compound; symmetry; functional; result
Ta3CoGe3Ru2; P-6; ML-DFT (r2SCAN); width of the magnon spectrum 97 meV
CaMg2MoN4; Pmn21; ML-DD-r2SCANH with spin-orbit coupling; DD-r²SCANH direct–fundamental gap difference E_g,dir − E_g 0.131 eV
Rb2NaPuCl6; Fm-3m; ML-r2SCAN+U; estimated min. direct gap 1.99 eV
Hf7FeIr5Os7; I4/m; ML-DFT (r2SCAN); imaginary dielectric function ε_2(633 nm) 24.5